Estimated by a model fitted to DFT

{"compound": "AlB2 (10-11)/V2AlC (0001) stack", "method": "estimated r²SCAN+rVV10", "work of separation W_sep [J m⁻²]": 4.7}
{"compound": "Fm-3m NdTe(100) on P63/mmc Ta2AlC(0001)", "method": "estimated r²SCAN+rVV10", "work of separation W_sep [J m⁻²]": 2.2}
{"compound": "La2BiO2 (101)/SrMg (110) stack", "method": "estimated r²SCAN+rVV10", "work of separation W_sep [J m⁻²]": 1.46}
{"compound": "Fe2B (101)/Pd2Si (10-10) stack", "method": "estimated r²SCAN+rVV10", "work of separation W_sep [J m⁻²]": 3.51}
{"compound": "TiB (001)/YPt3 (100) stack", "method": "estimated r²SCAN+rVV10", "work of separation W_sep [J m⁻²]": 4.81}
{"compound": "Pm-3m Ti3InN(111) on P63/mmc Re(0001)", "method": "estimated r²SCAN+rVV10", "work of separation W_sep [J m⁻²]": 4.95}
{"compound": "Mo2N (001)/Fe3Al (100) stack", "method": "estimated r²SCAN+rVV10", "work of separation W_sep [J m⁻²]": 5.15}
{"compound": "Ce (111)/ilmenite-structured ZnTiO3 (0001)", "method": "estimated r²SCAN+rVV10", "remark": "this method failed a lab check: a work of adhesion's change between two substrates", "work of separation W_sep [J m⁻²]": 2.06}
{"compound": "Ba (110)/molybdenum disilicide-structured WSi2 (101)", "method": "estimated r²SCAN+rVV10", "remark": "this method has passed no lab check, and failed one on pairs that react", "work of separation W_sep [J m⁻²]": 2.11}
{"compound": "ZrSi2 (010)/CoB (001) stack", "method": "estimated r²SCAN+rVV10", "work of separation W_sep [J m⁻²]": 4.17}
{"compound": "NdPt2 (111)/Pd (100) stack", "method": "estimated r²SCAN+rVV10", "work of separation W_sep [J m⁻²]": 3.99}
{"compound": "Pd7Se4 (010)/ThN (100) stack", "method": "estimated r²SCAN+rVV10", "work of separation W_sep [J m⁻²]": 2.82}
{"compound": "Pm-3m NbRh3(100) on Pm-3m HfRu(100)", "method": "estimated r²SCAN+rVV10", "work of separation W_sep [J m⁻²]": 5.47}
{"compound": "Ti2GaC (0001)/Ga (111) stack", "method": "estimated r²SCAN+rVV10", "work of separation W_sep [J m⁻²]": 3.62}
{"compound": "BaBr2 (001)/GaSe (0001) (P6_3/mmc) stack", "method": "estimated r²SCAN+rVV10", "work of separation W_sep [J m⁻²]": 0.24}
{"compound": "Sn (100)/rutile-structured MgF2 (110)", "method": "estimated r²SCAN+rVV10", "remark": "this method failed a lab check: a work of adhesion's change between two substrates", "work of separation W_sep [J m⁻²]": 0.34}